Estimates, from a fitted model

Cu2GaInO5 is described by an ML-estimated electron effective mass of 0.40 m₀.